formula & symmetry & system & theory & remark & result \\
\hline
KMgF3 & Pm-3m & - & ML-r²SCAN & - & shear modulus μ 53 GPa \\
WRh3 & Pmmn & (001) surface & ML-r²SCAN & - & energy of oxygen adsorption with the regularized-restored SCAN (r²SCAN) functional -0.54 eV \\
RhAlSb2 & P21/c & - & ML-r²SCAN+rVV10 & - & formation energy per atom -0.42 eV atom⁻¹ \\
monolayer GeS on NbS2 & - & - & ML-r²SCAN+rVV10 with HSE06 band edges & this method failed a lab check & Schottky barrier Φn 2.21 eV \\
NbCrC2 & P4_2 & (1 0 0) surface plane & ML-r²SCAN & - & work function Φ 4.09 eV \\
PdRh3 & Cmcm & (0 0 1) surface plane & ML-RPBE & - & oxygen adsorption energy calculated with the RPBE functional 0.70 eV \\
Np2Pt2In & P4/mbm & neutral vacant Pt site, Pt-rich & ML-r²SCAN & - & E_form 2.40 eV \\
stack with a mixed oxide of beryllium (50%) and tungsten (50%) between amorphous SiO2 and amorphous HfO2 & - & - & ML-r²SCAN & a learned potential made the glass; this method failed a lab check; the HfO2 is largely crystalline & threshold voltage shift 0.010 V \\
CuTe(001)/CuInSe2(101) stack & - & - & ML-r²SCAN+rVV10 & this method failed a lab check & work of separation (WoS) 0.22 J/m2 \\
MgAl2O4(110)/Rb2HgO2(001) interface & - & - & ML-r²SCAN+rVV10 with HSE06 band edges & - & valence band offset of MgAl2O4 with respect to Rb2HgO2 -1.77 eV \\
Zn & Fm-3m & dilute Si solute & ML-r²SCAN & - & heat of solution with respect to the pure elemental solute 0.87 eV \\
Y4V4GaSb3 & P4_2/mnm & - & ML-r²SCAN & - & formation energy per atom -0.73 eV atom⁻¹ \\